ML estimates for real and hypothetical materials (not calculations).

Task: estimate the ML-r2SCANh result for Nd₂O₄Sr (C2/c, #15).
Answer: ε_∞ 3.8

Q: What does ML-HSE06 give for YSc2N3 (Immm)?
A: The ε_∞ is 9.

Task: estimate the ML-HSE06 result for MgMo₆O₂₇Sb₄Ti (P2₁2₁2₁, #19).
Answer: ε_∞ 3.8

Task: estimate the ML-HSE06 result for AcBiIrLa₂O₁₀ (P3̄m1, #164).
Answer: ε_∞ 5.4

Q: What does ML-HSE06 give for AlNpO₈V₂ (C2/c, #15)?
A: The ε_∞ is 4.9.

Task: estimate the ML-r2SCAN and HSE06 result for Bi25VO40 (C2).
Answer: ε_∞ 5.2

Task: estimate the ML-HSE06 result for AsBaNbO₆ (P3̄1c, #163).
Answer: ε_∞ 3.6

Task: estimate the ML-r2SCAN and r2SCAN+rVV10 result for Cs₂PtF₆ (cesium hexafluoroplatinate(IV)) (Fm3̄m, #225).
Answer: ε_∞ 2.3

Q: What does ML-HSE06 give for Ag₂I₄SiZn (P1̄, #2)?
A: The ε_∞ is 5.1.

Q: What does ML-HSEsol give for Ga₄Mg₃Te₁₂Zn₃ (R3, #146)?
A: The ε_∞ is 7.3.

Task: estimate the ML-r2SCAN result for CaN₆Nb₂Sr₃ (Cmc2₁, #36).
Answer: high-frequency dielectric constant ε_∞ (r2SCAN) 5.4

Q: What does ML-r2SCAN give for C₂CaHfO₆ (R3̄, #148)?
A: The high-frequency dielectric constant ε_∞ (r2SCAN) is 3.1.

Task: estimate the ML-HSE06 result for Ge₆Li₆O₂₃Si₃Zn₂ (R3̄m, #166).
Answer: ε_∞ 3.1

Task: estimate the ML-r2SCAN result for Sr2AlTaO6 (Fm-3m).
Answer: ε_∞ 4.0

Task: estimate the ML-r2SCAN result for MnZn26O27 (F-43m).
Answer: high-frequency dielectric constant ε_∞ (r2SCAN) 4.6

Q: What does ML-HSE06 give for CsK₃Se₂ (Pmc2₁, #26)?
A: The ε_∞ is 3.5.